These calculated values have been blurred a little, so none is exact

At the approximate HSE06 level, Ge on Si's site next to S on O's site in α-quartz SiO2 (remark: the host may rearrange around Ge_Si–S_O(-2)) shows a binding energy associated with Ge_Si(-1) + S_O(0) + e⁻ → Ge_Si–S_O(-2) of 1.51 eV.